Surrogate-model predictions

Ti on the B site paired with a B vacancy [-2] in BAs (F-43m) (zinc-blende) was studied in ML-estimated HSE06, where its migration energy equals 3.77 eV.
Within surrogate HSE06, the P_O substitutional defect with substitutional In on the Zr site as its nearest neighbour in monoclinic ZrO2 (P21/c) (remark: shallow levels aren't counted) is found to have a +2/-2 level relative to the VBM of 2.78 eV.
Within estimated HSE06, an extra O atom between lattice sites paired with a single K interstitial at nearest-neighbour distance in cubic ZnS is found to have a binding energy with the Fermi level at the valence band's top of 0.27 eV.
Within ML-estimated HSE06, substitutional tin on the gallium sublattice next to tungsten on the gallium site in beta-Ga2O3 is found to have a binding energy (positive if they attract) (between neutral defects) of -0.06 eV.
Interstitial Ru diffusion in YOF (R-3m) (rhombohedral, charge +2) was studied in estimated r2SCAN, where its migration barrier equals 2.04 eV.
Within surrogate HSE06, a single In atom replacing Hf directly beside the O monovacancy in polar orthorhombic HfO2 is found to have a binding energy (positive if they attract) (between neutral defects) of 4.03 eV.
Within ML-estimated HSE06, a phosphorus atom occupying an oxygen site next to interstitial beryllium in rock-salt MgO is found to have a pair binding energy (P_O(+1) + Be_i(+2) → P_O–Be_i(+3)) of -0.37 eV.
Within ML-estimated HSE06, a complex of substitutional Fe on the Al sublattice and an extra, interstitial Ni atom in wurtzite AlN is found to have a binding energy (attraction positive) for Fe_Al(0) + Ni_i(0) → Fe_Al–Ni_i(0) of 0.69 eV.
Within ML-HSE06, a nearest-neighbor pair of a Sb_C substitution and substitutional Al on the Si sublattice in 4H-SiC (P63mc) is found to have a binding energy with the Fermi level at the conduction band's bottom of 0.59 eV.
The P_C-Ni_i pair in C (Fd-3m) was studied in estimated HSE06, where its energy gain upon P_C(+1) + Ni_i(0) → P_C–Ni_i(+1) equals 0.06 eV.
The Ga interstitial immediately neighbouring substitutional Na on the In site in CuAu-type InGaAs2 (an ordered alloy) was studied in estimated HSE06, where its binding energy (positive if they attract) (between neutral defects) equals 3.06 eV.
Within estimated HSE, antimony on a lattice site neighboring the vanadium interstitial in diamond cubic silicon (remark: shallow levels aren't counted) is found to have a transition level above valence band (+2/+1) of 0.63 eV.
Substitutional O on the S sublattice next to a Mn atom at an interstitial site in bulk 2H-WS2 was studied in surrogate HSE06, where its pair binding energy (O_S(0) + Mn_i(0) → O_S–Mn_i(0)) equals 0.1 eV.
A defect pair of C at the B position and vanadium in an interstitial position in boron nitride (F4̄3m) was studied in ML-predicted HSE06, where its pair binding energy (positive means attraction) for E_F at the CBM equals 2.77 eV.
The interstitial O atom with charge +2 in wurtzite GaN was studied in surrogate r2SCAN, where its migration barrier equals 1.92 eV.
Within ML-HSE06, substitutional gallium on the tungsten sublattice next to hafnium in place of one tungsten atom in 2H-WSe2 is found to have an energy released by the reaction Ga_W(-1) + Hf_W(-2) → Ga_W–Hf_W(-3) of -0.56 eV.
Within ML-HSE06, the nearest-neighbour configuration of substitutional As on the Cu site and Si at a site normally held by O in Cu2O (Pn-3m) is found to have a charge-neutral pair binding energy of 0.87 eV.
Migration of interstitial zirconium in CaF2 (Fm-3m) (fluorite-type, charge +2) was studied in estimated r2SCAN, where its migration barrier equals 2.37 eV.
Within ML-estimated HSE06, a complex of W on the Ge site and a Cu interstitial in diamond-cubic Ge (Fd-3m) (remark: shallow levels aren't counted) is found to have a ε(+3/+2) referenced to the valence band edge of 0.03 eV.
Within ML-predicted HSE06, the As_O-N_O complex in bixbyite In2O3 is found to have a neutral binding energy of 1.68 eV.
Within ML-r2SCAN, F_int in Ir (Fm-3m) (fcc) is found to have a migration barrier of 1.13 eV.
Within estimated HSE06, Se on the O site next to a Mn_i interstitial in quartz-type GeO2 is found to have a binding energy for E_F pinned at the conduction band's bottom of 0.46 eV.
Within ML-predicted HSE06, Br on As's site next to Ca on Ga's site in zinc-blende GaAs is found to have a fixed-charge binding energy for Br_As(0) + Ca_Ga(-1) → Br_As–Ca_Ga(-1) of 0.59 eV.